Estimates for ideal, clean interfaces

Compound; Method; Remark; W_sep [J m⁻²]
Y (0001)–baryte-structured BaSO4 (100) interface; ML-predicted r2SCAN+rVV10; this method failed a lab check: a work of adhesion's change between two substrates; 1.2
Ag (111)–Si3N4 (0001) (α-silicon nitride type) interface; ML-predicted r2SCAN+rVV10; this method failed its lab check; 0.8